Machine-learning estimates, not calculations

* β-Ga2O3, single Nb atom replacing Ga next to an interstitial Cu atom: ML-estimated HSE06 binding energy in the neutral charge state 0.41 eV
* diamond cubic Si (Fd-3m), extra, interstitial Cu atom next to an extra, interstitial H atom: ML-estimated HSE06 Fermi-level-dependent binding energy at the conduction band's bottom 1.18 eV
* monoclinic HfO2, Be_Hf substitutional defect adjacent to the Ta-on-Hf substitution: ML-predicted HSE06 (remark: shallow levels aren't counted) E(+1/-1) − E_VBM 1.18 eV
* monoclinic ZrO2, Ta occupying one Zr site immediately neighbouring one Sb atom in place of a host Zr atom: surrogate HSE06 binding energy evaluated at the conduction band's bottom 0.1 eV